Estimated by a model fitted to DFT

ML-estimated r²SCAN+rVV10 gives Cmcm BaPd(010)/I4/m Nb5Te4(110) a work of separation of 0.81 J/m2.
ML-estimated r²SCAN+rVV10 gives Pm-3m RuAl(111)/P63/mmc MoS2(0001) (remark: this method failed a lab check: work of separation) a work of separation of 1.67 J/m2.